| Formula | Symmetry | Functional | Hole mass [mₑ] |
|---|---|---|---|
| monoclinic SrPb₅O₆ | C2/m, no. 12 | ML-r2SCAN+rVV10 | 1.12 |
| triclinic C₂₀H₄₀Ag₂Se₂O₆B₈ | P1̄, no. 2 | ML-r2SCAN+rVV10 | 7.5 |
| trigonal SnGe₂O₆ | P3̄1m, no. 162 | ML-r²SCAN | 2.65 |
| tetragonal Cs₂PbF₄ | I4/mmm, no. 139 | ML-r²SCAN | 0.53 |
| C7H7SO | P63/m | ML-r2SCAN+rVV10 | 5.7 |
| tetragonal Se₇Ga₅NO₃S | P4nc, no. 104 | ML-r2SCAN+rVV10 | 1.28 |
| triclinic Li₂CoMn₇Fe₂W₄O₂₄ | P1, no. 1 | ML-r2SCAN+U | 18.5 |
| monoclinic C₂₈H₂₄Br₂O₂S | C2, no. 5 | ML-r2SCAN+rVV10 | 11.2 |
| monoclinic H₁₇C₂₁N₁₃O | Pc, no. 7 | ML-r2SCAN+rVV10 | 7.0 |
| cubic Fr₂RbYbBr₆ | Fm3̄m, no. 225 | ML-r2SCAN+rVV10 | 3.4 |
| Cs2Zn3Se4 | Ibam | ML-r2SCAN+rVV10 | 1.35 |
| triclinic C₁₈H₁₀F₂N₂O₄ | P1̄, no. 2 | ML-r2SCAN+rVV10 | 7.1 |